In place of calculations or measurements, all entries below give a machine-learned model's estimate of what the named method would yield. Some random noise has been added.

The ML-estimated DFT-r2SCAN interfacial dopant segregation energy for substitutional beryllium at the plane of contact between TiAl (L10) and Si(111) (remark: an idealized interface) is -1.92 eV.
If you need the complex binding energy (neutral defects, positive means attraction) for the bromine–antimony complex (Br_Si–Sb_Si) in Si, ML-estimated DFT-HSE06 gives 1.0 eV.
The ML-estimated DFT-HSE06 functional places the pairing energy (> 0 is attractive) for neutral defects for the Al_Hf-Co_i complex in m-HfO2 at 5.29 eV.
What does ML-estimated DFT-HSE06 give for the incremental interstitial binding energy of zinc at an interstitial site held at the dopant-decorated vacancy N2V in Ge (remark: all defects neutral)? 4.00 eV.
According to ML-estimated DFT-HSE06, the binding energy (positive if they attract) (between neutral defects) for the H_{N}–Mo_{B} pair in h-BN equals 4.7 eV.
The short answer is that the ML-estimated DFT-r2SCAN interfacial dopant segregation energy for the Cu_i defect where HfMo2 meets Si(110) (remark: an idealized interface) is -2.2 eV.
Going by ML-estimated DFT-HSE06, the E_bind (neutral pair from neutral constituents, positive = bound) for a pair made of Ge-site La and Ge-site O in zinc blende SiGe (chemically ordered alloy) should be 3.2 eV.
ML-estimated DFT-HSE06 predicts the neutral-interstitial binding energy for the defect in α-germanium made by adding an extra oxygen atom between lattice sites to a single BiV defect to be 1.5 eV.
In this work, the sequential binding energy (energy with which the preformed neutral cluster holds one further neutral interstitial) for the Al_i defect attached to a cluster of one B substituted next to a vacancy in diamond-cubic Ge (Fd-3m) at the ML-estimated DFT-HSE06 level is 6.2 eV.
For the Ag(111)/Ru-terminated RuSi(111) junction incorporating hydrogen impurities at 5.1e14 cm⁻² (remark: this method has passed no lab check, and failed one on pairs that react), the ML-estimated r2SCAN+rVV10 relaxed work of separation is about 2.3 J m⁻².
The E_b for neutral defects (energy cost of separating the pair) for Co on Ge's site next to Hf on Ge's site in diamond-cubic Ge (Fd-3m), according to ML-estimated DFT-HSE06, is 1.29 eV.
For reference, the ML-estimated DFT-HSE06 binding energy (positive if they attract) (between neutral defects) for a pair made of a Mg-on-B substitution and a Cl-on-N substitution in hexagonal boron nitride is about 7.4 eV.
For the hafnium interstitial attached to the dopant-decorated vacancy AlV in diamond-cubic Ge (Fd-3m), the incremental binding energy (separate cluster and interstitial minus the combined complex, all neutral) at the ML-estimated DFT-HSE06 level of theory is about 2.6 eV.
Within ML-estimated DFT-HSE06, the binding energy for neutral pair from neutral constituents (energy cost of separating the pair) for the Sr_Si-V_Si complex in alpha-quartz silicon dioxide comes to 3.6 eV.
